Machine-learning estimates, not calculations

Formula  Space group  Case  Functional  Remark  Result
polar orthorhombic HfO2  -  P on the O sublattice and one Ti atom in place of a host Hf atom on neighbouring sites  estimated HSE06  -  binding energy (positive if they attract) (P_O(+3) + Ti_Hf(0) → P_O–Ti_Hf(+3)) 1.53 eV
SiC  P63mc  Mo_C–V_C pair in the 0 charge state, 4H  ML-r2SCAN  -  long-range migration barrier 5.14 eV
w-AlN  -  single As atom replacing N immediately neighbouring the Ga-on-Al substitution  ML-estimated HSE06  -  binding energy for all-neutral constituents 0.14 eV
cubic Sc2O3  Ia-3  Ga atom occupying an O site paired with Zr at a Sc site  ML-estimated HSE06  -  stabilization energy of the pair in Ga_O(0) + Zr_Sc(+1) → Ga_O–Zr_Sc(+1) 0.43 eV
silicon  -  complex of Ag on the Si sublattice and Be on the Si sublattice at nearest-neighbour separation  surrogate HSE06  -  binding energy evaluated at the valence band's top 1.8 eV
bixbyite In2O3  -  nearest-neighbour configuration of one C atom in an interstitial position and a vacancy on the O sublattice  ML-HSE06  -  binding energy (attraction positive) for v_O(+1) + C_i(0) + e⁻ → v_O–C_i(0) 1.68 eV
wurtzite ZnO  P63mc  Cu_Zn substitutional defect with Sr at a site normally held by Zn as its nearest neighbour  ML-HSE06  shallow levels aren't counted  transition level for +1/0 relative to the VBM 0.23 eV
α-Al2O3  -  Ga atom occupying an O site next to La replacing an Al atom  ML-HSE06  -  complex binding energy for total charge +5 1.86 eV
C  Fd-3m  P_C-Se_C pair  estimated HSE06  shallow levels aren't counted  ε(+3/+2) above the valence band maximum 1.2 eV
Hf0.5Zr0.5O2 in hafnia's polar orthorhombic form, with Hf and Zr in alternate (001) planes  -  complex of Lu replacing a Zr atom and a Sc atom occupying a Hf site  ML-HSE06  -  binding energy of the pair in charge state 0 0.84 eV
h-BN  P63/mmc  As on B's site next to interstitial Be  ML-HSE06  shallow levels aren't counted  charge transition level (+4/+2) below the conduction band minimum 5.13 eV
beta-Ga2O3  C2/m  F_O substitutional defect as a nearest neighbour of the La-on-Ga substitution  ML-estimated HSE06  -  stabilization energy of the pair in F_O(+1) + La_Ga(0) → F_O–La_Ga(+1) 0.25 eV
ceria (CeO2)  Fm-3m  N substituting for O beside Ge at a Ce site  ML-HSE06  -  fixed-charge binding energy (q = +7) 1.44 eV
AlAs  -  0 state of interstitial Ge atoms, zinc-blende  ML-HSE06  -  migration barrier 1.01 eV
cuprite Cu2O  -  Si on Cu's site next to interstitial Mn  ML-HSE06  -  neutral binding energy 0.7 eV
InGaZnO4  P2/m  nearest-neighbour configuration of Al occupying one Ga site and Sn substituting for Zn, an ordered alloy  estimated HSE06  -  binding energy (positive if they attract) (Al_Ga(0) + Sn_Zn(+2) → Al_Ga–Sn_Zn(+2)) 0.03 eV